Estimates, from a fitted model

Columns: ML-estimated Young modulus [GPa]; ML-estimated thermal conductivity [W/(cm K)]; ML-estimated volume per atom [Å³/atom]
AsIrF8 = 31.9 0.021 13.28
Sm3Ge4Ir2 = 134 0.078 20.1
GeCd = 55 0.21 21.7
Ti0.24Ta0.76C = 520 0.45 10.80
Ta0.33Fe0.18Er0.27Al0.22 = 147 0.051 18.70
Ti0.79W0.21C = 503 0.29 10.31
Hf1.96Nd0.04Fe17N2.6 = 206 0.11 11.98
Nd2Co12P7 = 236 0.033 12.59